Estimates for ideal, clean interfaces

YPO4(110) (I41/amd)/BaCu2O2(100) (I41/amd) / estimated r²SCAN+rVV10 / work of separation (WoS) 0.7 J m-2
NbAs2(20-1) (C2/m)/Nb3B2(111) (P4/mbm) / estimated r²SCAN+rVV10 / work of separation (WoS) 3.9 J m-2
Pm-3m TmTl(111) on R-3m RbYS2(10-14) / estimated r²SCAN+rVV10 (remark: this method failed a lab check: work of separation) / work of separation (WoS) 1 J m-2
MoO3(100) (Pnma)/CaSe(100) (Fm-3m) / estimated r²SCAN+rVV10 / work of separation (WoS) 0.4 J m-2